Estimates for ideal, clean interfaces

Cmcm LaRh(001) on top of I4$_{1}$/amd Sn(101)
functional: surrogate r²SCAN+rVV10
work of interfacial separation: 2.2 J/m²

I4$_{1}$md TaP(101) on top of P4/nmm LaSF(001)
functional: surrogate r²SCAN+rVV10
remark: this method failed a lab check: work of separation
work of interfacial separation: 1 J/m²